{"formula": "ordered Mg0.2Hg0.4Zn0.4Te", "sg": "I-4m2", "case": "chlorine interstitial (Cl_i)", "xc": "an ML model of the study of a defect (r2SCAN+rVV10, against HSE06's band edges)", "remark": "further charges may be stable", "defect's formation energy in mid-gap, under the growth that favours it [eV]": 1.85}
{"formula": "InGaP (56.25% In)/InSb heterostructure, strained to AlAs0.375P0.625 (110)", "xc": "ML-HSE06 with spin–orbit coupling", "remark": "this method failed a lab check", "electron barrier from the first layer into the second [eV]": -0.67}
{"formula": "Ba0.5Pb0.5ZrO3/LaAl0.5In0.5O3 heterostructure, strained to SrTiO3 (001)", "xc": "an ML model of a dielectric-dependent hybrid with spin–orbit coupling", "remark": "this method failed a lab check", "electron barrier from the first layer into the second [eV]": 1.71}
{"formula": "ordered Ti0.5Zr0.5O2(10-2) surface", "sg": "P21", "case": "from the bulk band edges", "xc": "ML-hybrid DFT (HSE06)", "ionization potential [eV]": 7.98}
{"formula": "glassy Hf-Si-O-N (cation ratio Hf:Si = 74:26, N/(N+O) = 0.5)", "xc": "ML-r2SCAN with HSE06's shift", "remark": "a learned potential made the glass; this method failed a lab check", "predicted Tauc gap [eV]": 3.54}
{"formula": "CoCu3", "sg": "Immm", "xc": "ML-DFT (r2SCAN)", "plasma frequency [eV]": 6.18}
{"formula": "SrI2 in bilayer form", "xc": "ML-r2SCAN+rVV10", "remark": "this method failed a lab check", "work of separation [J/m²]": 0.180}
{"formula": "K2O15ReSm3U2(110) surface", "sg": "Pmn21", "case": "from the bulk band edges", "xc": "ML-hybrid DFT (HSE06)", "remark": "4f levels left out", "ionization potential [eV]": 6.67}
{"formula": "PbHf0.5Sn0.5O3/LaScO3 heterostructure, strained to SrTiO3 (001)", "xc": "an ML model of a dielectric-dependent hybrid with spin–orbit coupling", "remark": "this method failed a lab check", "hole barrier from the first layer into the second [eV]": 0.64}
{"formula": "Ba2Ga3RhZn4", "sg": "P-4m2", "case": "neutral vacancy on the zinc sublattice (V_Zn), Zn-rich", "xc": "ML-DFT (r2SCAN)", "formation energy [eV]": 0.76}
{"formula": "Y3In6Ga2", "sg": "C2/m", "xc": "ML-DFT (r2SCAN)", "formation energy [eV per atom]": -0.50}
{"formula": "La3MoO10V2", "sg": "P42/m", "xc": "ML-r2SCAN+U", "mean electron effective mass [electron masses]": 3.4}
{"formula": "HO5PbTaZn", "sg": "Pnma", "xc": "ML-DFT (r2SCAN)", "hole mass [m_e]": 1.79}
{"formula": "hexagonal MoTe2(0001) with a ZrRu(110) overlayer", "xc": "ML-r2SCAN+rVV10", "remark": "this method failed a lab check", "work of separation [J/m²]": 1.43}
{"formula": "amorphous P0.5Zr0.5O1.37N0.59 on a 1L-WS2 substrate", "xc": "ML-r2SCAN with hybrid band edges", "remark": "a learned potential made the glass; this method failed a lab check", "electron barrier [eV]": 1.32}
{"formula": "Au(001) deposited on BaF2(110)", "xc": "ML-r2SCAN+rVV10 with HSE06 band edges", "electron barrier [eV]": 4.90}